Compound, Space group, Theory, Result
CaFeSi14Tc2, "P-31m, trigonal", ML-r²SCAN, spectral reflectance R(λ) at 633 nm 45.5 %
Ir2Ga3Te6, C2/m, ML-r2SCAN+rVV10, Im ε_inter at ħω = 3 eV 13.5